Learned estimates of DFT results for real and hypothetical materials (not first-principles results):

Calculations on Nb and Sn on each other's sites in niobium tin carbide (space group R-3m) (charge: 0) with ML-DFT (r2SCAN) yield a close anti-site pair energy of 4.0 eV.
Calculations on K hopping between interstitial positions in potassium yttrium tungstate (space group C2/m) (ion charge: 1, path: the easiest) with ML-r²SCAN on a learned potential's paths yield an activation barrier for hopping of 0.6 eV.
With ML-DFT (r2SCAN), we obtain for Ti39Al18N43 glass (at.%) (remark: a learned potential made the glass) a ΔEf of -1.4 eV atom⁻¹.
With ML-r²SCAN+rVV10, we obtain for a bilayer of NbO2I (remark: this method failed a lab check) an energy per unit area required to separate the layers of 0.27 J m-2.
Calculations on amorphous Te64Co36 oxide with ML-r²SCAN with HSE06's shift (remark: a learned potential made the glass; this method failed a lab check) yield a predicted Tauc gap of 3.5 eV.
With ML-r²SCAN with hybrid band edges, we obtain for a-Er0.6Sc0.4O1.5 on a GaSb substrate (remark: a learned potential made the glass; this method failed a lab check; 4f levels left out) a conduction-edge offset (Er0.6Sc0.4O1.5 relative to GaSb) of 2.3 eV.
Calculations on the (001) face of PdBaGe2 (space group Pmmn) with ML-DFT (r2SCAN) yield a WF of 1.5 eV.
Calculations on β-(AlxGa1−x)2O3 (x = 0.25)/β-(AlxGa1−x)2O3 (x = 0.625), (010) orientation, at the in-plane lattice constant of β-Al0.75Ga1.25O3 with an ML model of a dielectric-dependent hybrid + SOC (remark: this method failed a lab check) yield a VBO (β-Al0.5Ga1.5O3 relative to β-Al1.25Ga0.75O3) of 0.1 eV.